Interstitial H in Al6CON4 (P21) was studied in an ML model of the study of a defect (r2SCAN, against HSE06's band edges) (remark: further charges may be stable), where its defect formation energy E_f (EF at midgap, most favorable chemical potentials) equals 1.63 eV.
C10H10N2S6 (P-1) was studied in ML-r2SCAN, where its direction-averaged coefficient of linear thermal expansion (CLTE) at 300 K equals 24.8 ppm/K.